Surrogate-model predictions

estimated r2SCAN gives Hf atom at an interstitial site in charge state +2 in SiC (3C) a migration barrier of 1.92 eV.
ML-predicted r2SCAN predicts that N on O moving with a neighbouring V_O carrying total charge +3 in HfO2 (polar orthorhombic) has a long-range migration barrier of 1.17 eV.